Throughout this document, values are a machine-learned model's estimates of what the named functional would produce, not calculations or measurements. Some random noise has been added.

System: Pb(001)/N-ended Ti$_{3}$AlN(001) (antiperovskite type) with B at an areal density of 5.2 nm^-2 between film and substrate (remark: not checked against measurements); functional: ML-predicted r²SCAN; relaxed work of separation (impurity left on the energetically preferred surface): 1.10 J/m^2.
We consider substitutional Cl paired with the Mn interstitial in germanium (Ge), for which the ML-predicted HSE06 binding energy Eb (neutral defects, > 0 is attractive) is 2.05 eV.
Here the bulk-to-interface segregation energy for Ni at an interstitial site at the junction of a-Tm$_{0.9}$Zn$_{0.1}$O$_{1.45}$ and Ge(001) (remark: an idealized interface; a learned potential made the glass) is given by ML-predicted r²SCAN as about -1.6 eV.
In the ML-predicted r²SCAN description of NiAl(110)/Ta-ended Ta$_{2}$B(001) (CuAl2 type) with 7.5e14 N atoms per square centimetre between film and substrate (remark: not checked against measurements), the work of adhesion (energy per area to part the interface into relaxed surfaces, leaving the impurity where the energy is lower) is 1.4 J/m^2.
For NiAl(110)/WSi-ended W$_{5}$Si$_{3}$(110) (W5Si3 type) with N at 13.4 atoms per nm² between film and substrate (remark: not checked against measurements), the work of separation after relaxation expected from ML-predicted r²SCAN is about 1.48 J/m^2.
The ML-predicted HSE06 result for the binding energy (positive if they attract) (between neutral defects) of F on O's site next to Mg on Si's site in α-quartz SiO2 (P3221) is 7.54 eV.
In this work, the binding energy of the added interstitial for diamond cubic silicon containing Al at an interstitial site attached to a single SeV defect (remark: all defects neutral) at the ML-predicted HSE06 level is about 5.6 eV.
Modelling an extra W atom between lattice sites at the interface between Sr (fcc) and Si(001) (remark: an idealized interface) with ML-predicted r²SCAN, one finds that the interfacial dopant segregation energy is -1.56 eV.
Q: What is the ML-predicted HSE06 binding energy (positive if they attract) (between neutral defects) for a Pd–S defect pair (Pd_i–S_Si) in diamond cubic Si (Fd-3m)? A: 1.2 eV.
The ML-predicted r²SCAN number for the interfacial segregation energy of TaGe$_{2}$ (CrSi2 type) on Si(001) with one Cu atom in an interstitial position at the interface (remark: an idealized interface) is about -1.4 eV.
With exchange and correlation described by ML-predicted HSE06, the binding energy of the complex (neutral defects, isolated defects minus complex) for F on O's site next to interstitial Ag in alpha-quartz GeO2 (P3121) is 0.7 eV.
Q: What is the ML-predicted r2SCAN+rVV10 separation energy per unit area (after relaxation, impurity kept on the side that minimizes the energy) for a layer of Cr(110) on a substrate of YSi(111) (CrB type) with 4.8e14 Cl atoms per square centimetre sandwiched between them (remark: this method has passed no lab check, and failed one on pairs that react)? A: 1.3 J/m^2.
We consider one Hf atom in an interstitial position at the interface between Ir and Si(001) (remark: an idealized interface), for which the ML-predicted r²SCAN dopant segregation energy is -3.5 eV.
The predicted best-site segregation energy for a single Mo interstitial at the junction of V$_{5}$Si$_{3}$ (relaxed from COD 1539602) and Ge(001) (remark: an idealized interface), using ML-predicted r²SCAN, is -3.8 eV.
The ML-predicted r²SCAN value of the bulk-to-interface segregation energy for Zn on the Ge sublattice at the junction of ZrGe and Ge(111) (remark: an idealized interface) is -1.03 eV.
When one Fe atom in an interstitial position added to the vacancy-centred Bi3V cluster in diamond-cubic Ge (Fd-3m) (remark: all defects neutral) is treated with ML-predicted HSE06, the stepwise interstitial binding energy is about 1.1 eV.
